Approximate values: calculated results with some random noise added.

For a system consisting of the Ga-for-Si substitution in layer 2 of a-Ti0.50(Si,Ge)0.50/Si0.5Ge0.5 interface sample 13 (site 1, NN: 1 Ge + 3 Si), the approximate HSE06 with spin–orbit coupling energy change on segregation from the bulk is -0.29 eV.
We report the approximate r²SCAN (VASP, relaxed, spin orbit: False) energy change on segregation from the bulk for a-Hf0.50Si0.50/Si (contact sample 2, dopant: B_Si, plane 3, site 1, NN: 4 Si) as -0.81 eV.
In the case of phosphorus in place of germanium at site 5, coordinated to 3 Ti and 2 Si, inside the amorphous Ti0.33(Si,Ge)0.67 layer contacting the Si0.5Ge0.5 substrate (sample 3), the energy change on segregation from the bulk from approximate r²SCAN (VASP, relaxed) is about -1.18 eV.
As for the P-on-Ge defect in atomic layer 4 (site 6, next to 2 Ge and 2 Si atoms) of the Si0.5Ge0.5/amorphous Ti0.50(Si,Ge)0.50 junction, wide sample 6, the energy change on segregation from the bulk with approximate HSE06 with spin–orbit coupling comes out at -0.65 eV.
